Estimates for ideal, clean interfaces

[ML-predicted r2SCAN+rVV10] FeB(210) (Pnma)/Sr2Si(001) (Pnma) (remark: this method failed a lab check: work of separation): work of separation = 1.7 J/m²
[ML-predicted r2SCAN+rVV10] WC(10-10) (P-6m2)/Ba3TiS5(001) (I4/mcm) (remark: this method failed a lab check: work of separation): work of separation = 1.3 J/m²